{"formula": "monoclinic WMnMg2Rb2Cs2O8", "sg": "C2", "xc": "ML-r2SCAN+U", "T_Debye [K]": 262}
{"formula": "MgSnSe2", "sg": "P21/m", "xc": "ML-r2SCAN+rVV10", "T_Debye [K]": 241}
{"formula": "cubic Cu4IrTa", "sg": "F-43m", "xc": "ML-r2SCAN", "T_Debye [K]": 387}
{"formula": "monoclinic Ga2Ir8Si", "sg": "C2/m", "xc": "ML-r2SCAN", "T_Debye [K]": 354}
{"formula": "rhombohedral Ga2Ni7Mg3", "sg": "R-3m", "xc": "ML-r2SCAN", "T_Debye [K]": 434}
{"formula": "tetragonal In4IrMg5", "sg": "P4/mmm", "xc": "ML-r2SCAN", "T_Debye [K]": 213}
{"formula": "MoFe2GeC", "sg": "Cmcm", "xc": "ML-r2SCAN", "T_Debye [K]": 460}
{"formula": "monoclinic Zn3Ca4Sb2O12", "sg": "C2/c", "xc": "ML-r2SCAN", "T_Debye [K]": 483}